{"formula": "I23 Bi12SiO20(100) contacted by Fd-3m NdMg2(110)", "xc": "ML-r2SCAN+rVV10 with HSE06 band edges", "remark": "this method failed a lab check; 4f levels left out", "electron barrier [eV]": 0.5}
{"formula": "P-4m2 Ga2AsP(100) [zincblende (110)] contacted by Fm-3m Cu(100)", "xc": "ML-r2SCAN+rVV10 with HSE06 band edges", "remark": "this method failed a lab check", "electron barrier [eV]": 1.0}